Machine-learning estimates.

We ran ML-r2SCAN on CePtSn [#216] and found that its high-frequency dielectric constant is 24.4.
We ran ML-r2SCAN on Be2TaN3 [Cmc21] and found that its r2SCAN-calculated ε_inf is 5.98.
When Ba3GaB9O18 [P63/m] is calculated with ML-HSE06, the high-frequency dielectric constant is 2.75.
We ran ML-r2SCAN on RbKTa2O6 [#123] and found that its r2SCAN-calculated ε_inf is 4.98.
When SrCeV2O8 [#119] is calculated with ML-r2SCAN and HSE06, the high-frequency dielectric constant is 4.34.
When BeSiN2 [#33] is calculated with ML-r2SCAN, the high-frequency dielectric constant is 4.24.
When TiNb3Al4O12 [#2] is calculated with ML-r2SCAN, the high-frequency dielectric constant is 6.05.
We ran ML-r2SCAN on Zr2O3(NO3)2 [C2/m] and found that its high-frequency dielectric constant is 3.17.
We ran ML-HSE06 on V3PAu4O16 [I-42d] and found that its high-frequency dielectric constant is 4.57.
When MgPdF6 [#225] is calculated with ML-r2SCAN, the r2SCAN-calculated ε_inf is 2.57.
We ran ML-PBE0 on CuGeO3 [#148] and found that its high-frequency dielectric constant is 2.85.
When K2HfF6 [#225] is calculated with ML-HSE06, the high-frequency dielectric constant is 1.95.